Formula	Method	Remark	Valence offset (film less substrate) [eV]
gadolinium niobate (010) with a tin dioxide (110) overlayer	ML-r2SCAN+rVV10 with HSE06 band edges	4f levels left out	-0.1
zinc phosphide (001) with a PtGeSe(010) overlayer	ML-r2SCAN+rVV10 with HSE06 band edges	-	-0.4
iron diarsenide (101) with a beryllium oxide (11-20) overlayer	ML-r2SCAN+rVV10 with HSE06 band edges	-	-3.7
I4/mmm CaO2(001) on Fm-3m Mg2Si(111)	ML-r2SCAN+rVV10 with HSE06 band edges	-	-2.5
P21/m ZrSe3(001) on F-43m GaAs(110)	ML-r2SCAN+rVV10 with HSE06 band edges	-	-0.6
Sr4P2O(001) with a hafnium silicate (100) overlayer	ML-r2SCAN+rVV10 with HSE06 band edges	-	-4.2
P63mc CdS(11-20) on Pm-3m SrTiO3(110)	ML-r2SCAN+rVV10 with HSE06 band edges	-	1.0
Pnma SrZrO3(010) on P-3m1 CaMg2Sb2(0001)	ML-r2SCAN+rVV10 with HSE06 band edges	-	-4.1